{"formula": "Y3RuAl", "sg": "C2/m", "xc": "ML-DFT-r2SCAN", "compression modulus [GPa]": 64}
{"formula": "Ce2AsO2", "sg": "P63/mmc", "xc": "ML-DFT-r2SCAN", "compression modulus [GPa]": 105}